trigonal LaAgNiF6 (P-31c) was studied in ML-r²SCAN+U shifted to the HSE06 gap, where its refractive index n_c at 589 nm equals 1.55. Within ML-r²SCAN shifted to the HSE06 gap, tetragonal KCuCl2F (I4/mcm) is found to have a refractive index n_c at 589 nm of 1.92.